Estimates, from a fitted model

For each compound: ML-estimated formation enthalpy [eV per atom]; ML-estimated melting point [K]
PtRu3 (Cmmm): -0.01 2254
Na8SiTe6: -0.9 961
Hf2Sb2Se (P63/mmc): -0.9 1780
BaTa4TePt6S16: -0.9 1335
BO2: -2.0 411
Ce2FeO3: -3.0 2197
Nb3Br7: -1.1 1043
Sr3Zr4: 0.03 1176
HfTa2: -0.05 2577
Be7As6Ge: -0.28 1677
silver metagermanate: -1.0 1026
GaBMo: -0.36 1813
PrZn3: -0.39 1190
Nd2Sn2Te7: -0.9 1165
Ca0.8Sr0.2Sn3: -0.46 913
SbI4: -0.20 457